Approximate values from a learned model for materials that may not exist (not first-principles results).

## Na₂Bi (space group Fmmm)
ML-r2SCAN+rVV10 results
predicted energy band gap: 0.0 eV